crystal, symmetry, functional, unscreened plasma energy of free electrons [eV]
ScZr₄Pd₅, #123, ML-r2SCAN, 5.4